Estimated by a model fitted to DFT

## RuO$_{2}$(101) (P4$_{2}$/mnm)/TmTl(110) (Pm$\bar{3}$m) stack
surrogate r2SCAN+rVV10 results
work of separation: 3.35 J/m²

## BeO(10$\bar{1}$0) (P6$_{3}$mc)/KErS$_{2}$(10$\bar{1}$4) (R$\bar{3}$m) stack
surrogate r2SCAN+rVV10 results
work of separation: 0.83 J/m²

## SnNb$_{2}$O$_{6}$(100) (C2/c)/InGaN$_{2}$(010) (Pmc2$_{1}$) [wurtzite (10-10)] stack
surrogate r2SCAN+rVV10 results
work of separation: 1.03 J/m²

## VH$_{2}$(110) (Fm$\bar{3}$m)/GeO$_{2}$(110) (P4$_{2}$/mnm) stack
surrogate r2SCAN+rVV10 results
remark: this method failed a lab check: work of separation
work of separation: 1.87 J/m²

## La(111) in contact with scheelite-structured LiYF$_{4}$(112)
surrogate r2SCAN+rVV10 results
remark: this method failed a lab check: a work of adhesion's change between two substrates
work of separation: 0.71 J/m²

## Pmmn Ag3Sn(021) on Cmcm ZrTe5(010)
surrogate r2SCAN+rVV10 results
work of separation: 0.49 J/m²

## CaMg$_{2}$N$_{2}$(10$\bar{1}$1) (P$\bar{3}$m1)/PtS(001) (P4$_{2}$/mmc) stack
surrogate r2SCAN+rVV10 results
work of separation: 0.61 J/m²

## Al(001) in contact with Al-terminated 211 MAX-structured Ti$_{2}$AlN(0001)
surrogate r2SCAN+rVV10 results
remark: this method has passed no lab check, and failed one on pairs that react
work of separation: 2.26 J/m²

## Na(100) (Im$\bar{3}$m)/V$_{3}$S(110) (I$\bar{4}$2m) stack
surrogate r2SCAN+rVV10 results
work of separation: 0.95 J/m²

## P-3m1 PtSe2(0001) on Pnma GeS(100)
surrogate r2SCAN+rVV10 results
remark: this method failed a lab check: work of separation
work of separation: 0.36 J/m²

## P63/mmc RhTe(10-10) on Cmc21 ZrGeTe4(010)
surrogate r2SCAN+rVV10 results
remark: this method failed a lab check: work of separation
work of separation: 0.48 J/m²

## NbPd$_{3}$(112) (I4/mmm)/HfB$_{2}$(0001) (P6/mmm) stack
surrogate r2SCAN+rVV10 results
work of separation: 5.05 J/m²